Estimated by a model fitted to DFT

[ML-predicted r2SCAN+rVV10] cubic ZrB12(100) on trigonal SrSb2O6(10-12) (remark: this method failed a lab check: work of separation): work of separation W_sep = 2.05 J m⁻²
[ML-predicted r2SCAN+rVV10] Fd-3m Ti2C(110) on Pnma YF3(010) (remark: this method failed a lab check: work of separation): work of separation W_sep = 0.96 J m⁻²
[ML-predicted r2SCAN+rVV10] Fd-3m LaRh2(111) on P63/mmc Lu(0001): work of separation W_sep = 2.98 J m⁻²
[ML-predicted r2SCAN+rVV10] rutile IrO2(101) on hexagonal ZrB2(11-20): work of separation W_sep = 4.14 J m⁻²
[ML-predicted r2SCAN+rVV10] D03 Fe3Al(111) on AlB2-type YbSi2(11-21): work of separation W_sep = 3.31 J m⁻²
[ML-predicted r2SCAN+rVV10] Pm-3m Cu3Au(100) on Fd-3m Gd2Ti2O7(100) (remark: this method failed a lab check: work of separation): work of separation W_sep = 1.07 J m⁻²
[ML-predicted r2SCAN+rVV10] bcc W(110) on chalcopyrite AgAlTe2(101) (remark: this method failed a lab check: work of separation): work of separation W_sep = 2.03 J m⁻²
[ML-predicted r2SCAN+rVV10] hcp Os(0001) on trigonal TiTe2(0001): work of separation W_sep = 1.7 J m⁻²
[ML-predicted r2SCAN+rVV10] kagome CoSn(20-21) on trigonal TiSe2(0001): work of separation W_sep = 0.84 J m⁻²
[ML-predicted r2SCAN+rVV10] B2 YAg(110) on hexagonal Ta5N6(10-10): work of separation W_sep = 3.3 J m⁻²
[ML-predicted r2SCAN+rVV10] P63/mmc Cr2AlC(0001) on Pm-3m TmTl(100): work of separation W_sep = 3.43 J m⁻²
[ML-predicted r2SCAN+rVV10] cubic HoTl(111) on L12 ScRh3(111): work of separation W_sep = 3.39 J m⁻²
[ML-predicted r2SCAN+rVV10] P63/mmc Cr2AlC(0001) on Pnma SrCO3(100) (remark: this method failed a lab check: work of separation): work of separation W_sep = 1.26 J m⁻²
[ML-predicted r2SCAN+rVV10] Cmcm KCuO2(010) on Pm-3m RbAu(110): work of separation W_sep = 0.41 J m⁻²
[ML-predicted r2SCAN+rVV10] cubic FeNi3(111) on WC-type MoP(0001): work of separation W_sep = 4.94 J m⁻²
[ML-predicted r2SCAN+rVV10] α-Pt2Si(101) on orthorhombic SrGd2O4(100) (remark: this method failed a lab check: work of separation): work of separation W_sep = 0.95 J m⁻²